Rough figures, taken from calculations and perturbed at random

At the approximate HSE06 level, a complex of carbon replacing aluminum and lanthanum replacing aluminum in alpha-Al₂O₃ (R-3c, No. 167) shows an Eb (C_Al (q = -1) + La_Al (q = 0) → (C_Al-La_Al) (q = -1), isolated defects minus complex) of 0.62 eV.
According to approximate HSE06, a complex of zirconium replacing hafnium and an oxygen self-interstitial in HfO₂ (Pca2₁, No. 29) has a (0/2−) transition level above the valence band of 2.53 eV.
At the approximate HSE06 level, a complex of tin at a substitutional site and the carbon interstitial in diamond cubic Si (Fd-3m, No. 227) shows an Eb (n-type limit, EF = Ec, isolated defects minus complex) of 0.81 eV.
According to approximate HSE06, a complex of gallium replacing silicon and titanium replacing silicon in 4H-SiC has an Eb (neutral pair from neutral constituents, isolated defects minus complex) of -0.38 eV.
According to approximate r²SCAN, interstitial phosphorus diffusion in ordered ferroelectric Hf₀.₅Zr₀.₅O₂ (q = -1) has a migration barrier height along [0 0 1] of 0.91 eV.